Estimated by a model fitted to DFT

* Im-3m Mo(100) on R-3m Ti8C5(01-12): ML-predicted r2SCAN+rVV10 work of separation 5.58 J/m²
* TiN (100) deposited on Ti₃InN (110): ML-predicted r2SCAN+rVV10 work of separation 3.55 J/m²
* TaAs₂ (201̄) deposited on MgGeN₂ (100): ML-predicted r2SCAN+rVV10 (remark: this method failed a lab check: work of separation) work of separation 1.47 J/m²
* Fe (111) deposited on YVO₄ (100): ML-predicted r2SCAN+rVV10 (remark: this method failed a lab check: work of separation) work of separation 1.6 J/m²
* CoPt (001) deposited on GaAs (100): ML-predicted r2SCAN+rVV10 (remark: this method failed a lab check: work of separation) work of separation 3.1 J/m²
* Fm-3m SrSe(100) on Pm-3m SrTiO3(100): ML-predicted r2SCAN+rVV10 work of separation 0.69 J/m²
* P63/mmc Zn(0001) on Im-3m Na(100): ML-predicted r2SCAN+rVV10 work of separation 0.84 J/m²
* InGaO₃ (101̄0) deposited on Ag₂SiS₃ (101̄): ML-predicted r2SCAN+rVV10 work of separation 0.74 J/m²
* Ru₂B₃ (101̄0) deposited on Ni (110): ML-predicted r2SCAN+rVV10 work of separation 4.15 J/m²
* TiRu (100) deposited on Ir (111): ML-predicted r2SCAN+rVV10 work of separation 5.8 J/m²
* Rb₂Se₃ (110) deposited on KPrTe₂ (0001): ML-predicted r2SCAN+rVV10 work of separation 0.42 J/m²
* NbAs (001) deposited on YPtSb (100): ML-predicted r2SCAN+rVV10 (remark: this method failed a lab check: work of separation) work of separation 2.88 J/m²
* LaNi₂ (100) deposited on Sr (101̄0): ML-predicted r2SCAN+rVV10 work of separation 1.52 J/m²
* V₅Si₃ (110) deposited on Si₃Ge (112) [diamond structure (110)]: ML-predicted r2SCAN+rVV10 (remark: this method failed a lab check: work of separation) work of separation 3.38 J/m²
* Sn (101) deposited on ZnCl₂ (010): ML-predicted r2SCAN+rVV10 (remark: this method failed a lab check: work of separation) work of separation 0.47 J/m²
* I41/amd WB(001) on C2/m Nb6C5(021): ML-predicted r2SCAN+rVV10 work of separation 3.04 J/m²